Machine-learning estimates, not calculations

GaN, interstitial Fe (Feᵢ) diffusion, +3 charge state
functional: ML-DFT (r2SCAN)
migration barrier: 1.47 eV

wurtzite BeO (#186), (Naᵢ–Ba_Be) defect complex
functional: ML-estimated hybrid DFT (HSE06)
E_bind (isolated defects minus complex) for Fermi energy at the valence band edge: -0.67 eV

GaAs, (Kᵢ–Na_Ga) defect complex
functional: ML-estimated hybrid DFT (HSE06)
E_bind (isolated defects minus complex) for Na_Ga′ + Kᵢ• -> (Na_Ga–Kᵢ)×: 0.61 eV

ZrO2 (P42/nmc), Sn migration by the interstitial mechanism, tetragonal, charge +4
functional: ML-predicted DFT (r2SCAN)
migration barrier: 2.58 eV